Learned estimates of DFT results for real and hypothetical materials (not calculations):

Q: What does ML-r2SCAN give for Mn2 Se1 Zn1 Zr1 (space group P4/mmm, tetragonal)?
A: The lowest plasmon is 16 eV.

Q: What does ML-r2SCAN give for As2 Ti1 W1 (space group P-6m2, hexagonal)?
A: The lowest plasmon is 21 eV.